Machine-learning estimates, not calculations

When B_i diffusion in α-quartz GeO2 (singly positive) is calculated with ML-r2SCAN, the migration barrier is 1.51 eV.

When the In_Zn–F_S center in zinc-blende ZnS is calculated with surrogate HSE06 (remark: shallow levels aren't counted), the (+2/0) defect level above the top of the valence band is 1.86 eV.

We ran ML-estimated HSE06 on the Y_Be–N_O center in wurtzite BeO (P6_3mc) (remark: shallow levels aren't counted) and found that its (0/-2) defect level above the top of the valence band is 8.89 eV.

We ran ML-estimated HSE06 on the Ni_i–Al_Zr center in monoclinic ZrO2 (P2_1/c) (remark: shallow levels aren't counted) and found that its (0/-1) defect level above the top of the valence band is 3.52 eV.

We ran estimated HSE06 on the Fe_Al–As_Al center in alpha-Al2O3 (remark: shallow levels aren't counted) and found that its (+3/+2) defect level above the top of the valence band is 0.27 eV.

When the Te_N–Si_Al center in AlN is calculated with ML-estimated HSE06, the pairing energy (energy cost of separating the pair) for (Si_Al–Te_N)^{+1} formed from Si_Al^{+1} + Te_N^{0} is 0.68 eV.

We ran surrogate HSE06 on the Ga_Si–C_Si center in zinc-blende Si0.5Ge0.5 (an ordered alloy) and found that its pairing energy (energy cost of separating the pair) for E_F = E_v + E_g/2 is 0.09 eV.

When Nb on Hf's site next to Ti on Hf's site in monoclinic HfO2 (P21/c) is calculated with ML-HSE06, the pairing energy (energy cost of separating the pair) for E_F = E_v + E_g/2 is 0.08 eV.

We ran surrogate HSE06 on Ta on Ga's site next to W on Ga's site in zinc-blende GaP (F-43m) and found that its pairing energy (energy cost of separating the pair) for (Ta_Ga–W_Ga)^{+2} formed from Ta_Ga^{+1} + W_Ga^{+1} is -0.05 eV.

When the N_i–P_O center in α-quartz SiO2 (P3_221) is calculated with estimated HSE06, the pairing energy (energy cost of separating the pair) for (P_O–N_i)^{+3} formed from P_O^{+1} + N_i^{+2} is 2.41 eV.

We ran surrogate HSE06 on Sn on Ge's site next to interstitial K in diamond-cubic Ge (Fd-3m) and found that its pairing energy (energy cost of separating the pair) for neutral pair from neutral constituents is 0.06 eV.

We ran ML-HSE06 on the Cu_i–Sc_Ga center in GaN and found that its pairing energy (energy cost of separating the pair) for (Sc_Ga–Cu_i)^{+1} formed from Sc_Ga^{0} + Cu_i^{+1} is 0.32 eV.

When W_i diffusion in InP (triply positive) is calculated with ML-r2SCAN, the migration barrier is 1.57 eV.

When migration of the S_O–V_O pair in bixbyite Y2O3 (doubly positive) is calculated with ML-predicted r2SCAN, the migration barrier is 1.88 eV.

When the F_C–F_C center in 4H-SiC is calculated with ML-predicted HSE06 (remark: shallow levels aren't counted), the (0/-1) defect level above the top of the valence band is 3.11 eV.

We ran ML-estimated HSE06 on Cl on O's site next to Zr on La's site in hexagonal La2O3 (P-3m1) and found that its pairing energy (energy cost of separating the pair) for (Cl_O–Zr_La)^{+4} formed from Cl_O^{+3} + Zr_La^{+1} is 0.43 eV.

When H migration by the vacancy mechanism in Ag (Fm-3m) (fcc, on Ag's site, paired with a vacancy of Ag) is calculated with surrogate r2SCAN, the migration barrier is 0.41 eV.

We ran ML-HSE06 on Br migration by the vacancy mechanism in Y3Al5O12 (Ia-3d) (garnet, on O's site, paired with a vacancy of O, charge +3) and found that its migration barrier is 2.31 eV.

When a defect pair of interstitial vanadium and a Cl dopant on a S site in 2H-MoS2 (P6_3/mmc) is calculated with ML-predicted HSE06 (remark: shallow levels aren't counted), the (+3/+2) defect level above the top of the valence band is 0.07 eV.

We ran ML-predicted HSE06 on migration of the Zr_Zn–V_Zn pair in ZnO (doubly negative) and found that its migration barrier is 1.42 eV.

When W_i diffusion in rhombohedral YOF (singly positive) is calculated with surrogate HSE06, the migration barrier is 2.02 eV.

When Sc on Hf's site next to interstitial Cu in HfZrO4 (Pc) (an ordered alloy) is calculated with estimated HSE06 (remark: shallow levels aren't counted), the (+2/+1) defect level above the top of the valence band is 0.74 eV.

We ran ML-predicted HSE06 on the V_Zn–Ga_In center in InGaZnO4 (P2/m) (an ordered alloy) and found that its pairing energy (energy cost of separating the pair) for (Ga_In–V_Zn)^{+1} formed from Ga_In^{0} + V_Zn^{+1} is 0.13 eV.

We ran ML-predicted r2SCAN on Cu migration by the interstitial mechanism in TiO2 (P42/mnm) (rutile, charge +3) and found that its migration barrier is 0.44 eV.